A fitted model's guesses for known or invented materials (not first-principles results):

| crystal | symmetry | case | theory | remark | result |
|---|---|---|---|---|---|
| Mo(110) on MgAl2O4(001) (spinel structure) | - | - | ML-r²SCAN+rVV10 with HSE06 band edges | - | φBn 2.84 eV |
| TaCr(221) | Pm-3m, cubic | - | ML-r²SCAN | - | γ_surf 2.91 J/m2 |
| MnLi3 | Pm-3m, cubic | lithium–manganese anti-site defect pair, charge: 0 | ML-r²SCAN | - | swap energy ΔE_swap for two nearby atoms 0.06 eV |
| ZnAlSbTe | R3m, rhombohedral | temperature: 300 K | ML-r²SCAN+rVV10 | - | κL (isotopically pure) 16.9 W/(m K) |
| Na2BiInSe4(10-2) | P2/m, monoclinic | - | ML-r²SCAN+rVV10 | - | IP 5.07 eV |
| Dy4ScGa3B16(121) | Pmm2, orthorhombic | - | ML-r²SCAN | - | γ_surf 1.92 J/m2 |
| amorphous Hf0.8Y0.2O1.9/Si3Ge interface | - | - | ML-r²SCAN with hybrid band edges | a learned potential made the glass; this method failed a lab check | conduction band step from Si3Ge to Hf0.8Y0.2O1.9 1.89 eV |
| CoNi2Pd | P-3m1, trigonal | - | ML-r²SCAN | - | unscreened plasma frequency 6.61 eV |